Estimates for ideal, clean interfaces

{"compound": "monoclinic As2Se3 (010) on ReO3-type UO3 (110)", "method": "ML-estimated r2SCAN+rVV10", "work of separation (WoS) [J/m2]": 0.37}
{"compound": "CsCl-type TiRe (110) on hexagonal Sr (10-11)", "method": "ML-estimated r2SCAN+rVV10", "work of separation (WoS) [J/m2]": 2.03}